Wherever a method is named below, the value is a machine-learned estimate of what it would give, not a calculation or measurement. Some random noise has been added.

The ML-HSE06 functional places the incremental binding energy (separate cluster and interstitial minus the combined complex, all neutral) for a vacant site bordered by two Be in substitutional positions in germanium with interstitial Ni attached at about 2.4 eV.
For the Al interstitial immediately neighbouring the Ta-on-Ge substitution in SiGe, ordered as zinc blende (the real alloy is random), the binding energy (energy released when two neutral defects form a neutral pair) at the ML-HSE06 level of theory is 1.58 eV.
Density functional theory with ML-HSE06 puts the pairing energy (isolated neutral defects minus neutral pair, positive if bound) for substitutional Zn as a nearest neighbour of the B_i defect in silicon at 2.6 eV.
The interstitial trapping energy obtained with ML-HSE06 for the B_i defect bound to a vacancy whose nearest neighbours include three In in germanium (remark: all defects neutral) is 3.5 eV.
The ML-HSE06 functional places the association energy (energy released on pairing, with all species neutral) for silicon containing Cr at a site normally held by Si and F at a site normally held by Si as nearest neighbours at 2.3 eV.
Note that the ML-HSE06 neutral complex binding energy for Fe substituting for Si as a nearest neighbour of the Mn_Ge substitutional defect in SiGe, ordered as zinc blende (the real alloy is random) is 1.54 eV.
The ML-HSE06 functional places the incremental binding energy (separate cluster and interstitial minus the combined complex, all neutral) for an interstitial O atom held at the vacancy-centred In2V cluster in Si at 2.0 eV.
The ML-HSE06 functional places the capture energy (drop in energy on adding one neutral interstitial to the neutral cluster) for a vacancy decorated with one Ge on adjacent substitutional sites in Si with one Au atom in an interstitial position attached at 5.7 eV.
For N substituting for Ge adjacent to Sn occupying one Ge site in germanium, the ML-HSE06 pair binding energy (neutral charge states, negative if unbound) is about 1.0 eV.
Next is the Au_Si substitutional defect immediately neighbouring Ge substituting for Si in silicon, where ML-HSE06 puts the neutral binding energy (referenced to the two isolated neutral defects, positive if pairing is favoured) at 0.05 eV.
For silicon with the B_i defect sitting right next to one S atom in place of a host Si atom, ML-HSE06 gives the pair stabilization energy (energy saved by combining two neutral defects into a neutral complex) as 2.94 eV.
Using ML-HSE06, we find that the interstitial trapping energy for Na at an interstitial site attached to the Al2V complex in Ge (remark: all defects neutral) is about 0.98 eV.
The ML-HSE06 result for the binding energy (separated minus paired, all defects neutral) of Si with an interstitial W atom sitting right next to the Ta-on-Si substitution is 1.62 eV.
Estimated pair binding energy (energy of the isolated neutral defects minus that of the neutral pair) for a single Au atom replacing Ge and Li at an interstitial site side by side in SiGe, ordered as zinc blende (the real alloy is random) (ML-HSE06): 1.51 eV.
Question: For germanium with Y substituting for Ge sitting right next to Hf on a host lattice site (remark: all defects neutral), what is the defect-defect binding energy in ML-HSE06? Answer: about 2.2 eV.
System: the Be-on-Si substitution with the Al-on-Ge substitution as its nearest neighbour in SiGe; functional: ML-HSE06; binding energy (neutral pair relative to its separate neutral parts, positive if bound): about 0.1 eV.
The binding energy of the added interstitial for a single Cu interstitial trapped by the dopant-decorated vacancy Te3V in silicon (remark: all defects neutral), according to ML-HSE06, is 1.93 eV.
